At the ML-HSE06 level, TlIn2PaCl8 [P2/m] shows an estimated VBM–CBM gap of 1.82 eV.
According to ML-HSE06, Co4RuPt4Rh3 [Pmmm] has an estimated VBM–CBM gap of 0.00 eV.
According to ML-HSE06, Mg5CuS2O6 [Pbca] has an estimated VBM–CBM gap of 1.63 eV.
At the ML-HSE06 level, Cr2PO6 [I4/mmm] shows an estimated VBM–CBM gap of 0.00 eV.
According to ML-HSEsol, In18GeSn6Se35 [Pm] has an estimated VBM–CBM gap of 1.25 eV.
At the ML-HSE06 level, Rb24Al7RhO24 [C2] shows an estimated VBM–CBM gap of 2.44 eV.
At the ML-HSE06 level, Ta3Mn8Be21Si4 [P-3m1] shows an estimated VBM–CBM gap of 0.00 eV.
At the ML-HSE06 level, ZnTi2O2(AsO4)2 [Fdd2] shows an estimated VBM–CBM gap of 4.76 eV.
At the ML-HSE06 level, Cs2CrBr6 [Fm-3m] shows an estimated VBM–CBM gap of 0.00 eV.
According to ML-DD-r2SCANH with spin-orbit coupling, Bi2GaAsTe6 [R-3] has an estimated VBM–CBM gap of 0.58 eV.
At the ML-DD-r2SCANH level, ScF3 [P-3m1] shows an estimated VBM–CBM gap of 11.26 eV.
At the ML-HSE06 level, Na4Li2ScBiI12 [R3] shows an estimated VBM–CBM gap of 3.47 eV.
According to ML-HSE06, CoZn4Sn3P16O48 [P1] has an estimated VBM–CBM gap of 4.01 eV.
According to ML-HSE06, YIn3O6 [C2/c] has an estimated VBM–CBM gap of 3.15 eV.
At the ML-HSE06 level, V2NiTe2O10 [Pnma] shows an estimated VBM–CBM gap of 3.34 eV.
At the ML-HSE06 level, C12F14Br2N2Mg [C2/c] shows an estimated VBM–CBM gap of 4.41 eV.
According to ML-HSE06, Ni5SnMo3Pt18Au4 [P1] has an estimated VBM–CBM gap of 0.00 eV.
At the ML-HSE06 level, SrCa2F [Fd-3m] shows an estimated VBM–CBM gap of 0.00 eV.
According to ML-HSE06, Be12Ga8TeAs7Se8 [R-3m] has an estimated VBM–CBM gap of 1.19 eV.
At the ML-G0W0 with spin-orbit coupling level, Ge2OsTe2 [P2_1/c] shows an estimated VBM–CBM gap of 0.72 eV.
According to ML-HSEsol, Ge5SeS6 [R3m] has an estimated VBM–CBM gap of 0.47 eV.
According to ML-DD-r2SCANH with spin-orbit coupling, SrNb2O6 [Pbam] has an estimated VBM–CBM gap of 4.87 eV.
According to ML-HSE06, Sr3PrBO6 [R-3c] (remark: 4f levels left out) has an estimated VBM–CBM gap of 5.13 eV.
At the ML-HSE06 level, Hf4MoO11 [C2] shows an estimated VBM–CBM gap of 3.68 eV.